In place of calculations or measurements, all entries below give a machine-learned model's estimate of what the named method would yield. Some random noise has been added.

Using ML-DFT-r2SCAN, we find that the film-substrate work of separation (including relaxation, with the impurity remaining on the surface where it is more stable) for a layer of Ta (110) on a substrate of Al2O3 (11-20) (corundum type) with hydrogen impurities at 8.4e14 cm⁻² sandwiched between them (remark: not checked against measurements) is 1.16 J/m².
We report the ML-DFT-HSE06 incremental interstitial binding energy for one silver atom in an interstitial position added to the InV cluster in Si (remark: all defects neutral) as 3.7 eV.
The ML-r2SCAN+rVV10 data give the relaxed separation work (lower of the values for leaving the impurity on the film or on the substrate) for Pt (111) deposited over phosphorus at a coverage of 0.92 ML on fluorite-structured CeO2 (111) (remark: this method failed a lab check: a work of adhesion's change between two substrates) as 1.1 J/m².
Next is the In_Ge substitutional defect at the buried interface of ZrSi-covered Ge (001) (remark: an idealized interface), where ML-DFT-r2SCAN puts the interface segregation energy (lowest-energy interface site minus semiconductor bulk site) at -1.1 eV.
ML-DFT-r2SCAN segregation energy (energy change on moving the dopant from inside the semiconductor to its most stable interface site) for the lithium interstitial where a-Si0.9Ge0.1O2 meets Si (001) (remark: an idealized interface; a learned potential made the glass): -2.91 eV.
ML-DFT-HSE06 Eb (positive = bound) for neutral pair from neutral constituents for Y at the Si position next to interstitial H (Y(Si)–H(i)) in zinc-blende Si0.5Ge0.5 (alloy with ordered site occupancy): about 2.3 eV.
The table lists the ML-DFT-HSE06 interstitial binding energy (relative to the existing neutral cluster and a distant neutral interstitial, positive if bound) for the molybdenum interstitial added to a monovacancy with four Zn substituted in its first shell in diamond-cubic Ge as 2.21 eV.
